Task: estimate the ML-r2SCAN+U shifted to the HSE06 gap result for BiTaRu2O8 (No. 13).
Answer: direct-transition absorption onset at α = 1 × 10⁴ cm⁻¹ 1.69 eV

Task: estimate the ML-r2SCAN shifted to the HSE06 gap with spin–orbit coupling result for ZnCdTeSe (No. 160).
Answer: direct-transition absorption onset at α = 1 × 10⁴ cm⁻¹ 1.43 eV

Task: estimate the ML-r2SCAN+rVV10 shifted to the HSE06 gap result for Dy4N2Te3 (No. 14).
Answer: direct-transition absorption onset at α = 1 × 10⁴ cm⁻¹ 2.49 eV

Task: estimate the ML-r2SCAN+rVV10 shifted to the HSE06 gap result for Sr2GeTe2Se2 (No. 11).
Answer: direct-transition absorption onset at α = 1 × 10⁴ cm⁻¹ 1.71 eV

Q: What does ML-r2SCAN+U shifted to the HSE06 gap give for Mg2Fe2Ti4O13 (No. 12)?
A: The direct-transition absorption onset at α = 1 × 10⁴ cm⁻¹ is 3.91 eV.

Q: What does ML-r2SCAN+rVV10 shifted to the HSE06 gap give for CsRbHfO3 (No. 62)?
A: The direct-transition absorption onset at α = 1 × 10⁴ cm⁻¹ is 5.62 eV.

Task: estimate the ML-r2SCAN+rVV10 shifted to the HSE06 gap result for Rb3TaTeS3 (No. 119).
Answer: direct-transition absorption onset at α = 1 × 10⁴ cm⁻¹ 3.02 eV

Task: estimate the ML-r2SCAN shifted to the HSE06 gap result for CaLa2ZnAg2F12 (No. 1).
Answer: direct-transition absorption onset at α = 1 × 10⁴ cm⁻¹ 5.68 eV